Estimates from a network trained on simulations for possibly hypothetical materials

When the (211) surface of OsRh3In4 (Im-3m) is calculated with ML-r2SCAN meta-GGA, the workfunction is 4.5 eV.
When Cu2AlCrO4 (P-3m1) is calculated with ML-r2SCAN+rVV10, the shear elastic modulus is 73 GPa.
When Na4NpSc9NiS15 (P-4m2) is calculated with ML-r2SCAN+D4, the compression modulus is 74 GPa.
When Zr4Ta3Nb3Ag2 (P3m1) is calculated with ML-r2SCAN meta-GGA, the resistivity ρ at 300 K is 69 μΩ cm.